Output of a DFT surrogate.

Platinum dissolved at low concentration in C (carbon) in P63/mmc, no. 194 was studied in ML-r2SCAN+rVV10, where its heat of solution with respect to the pure elemental solute equals 5.9 eV.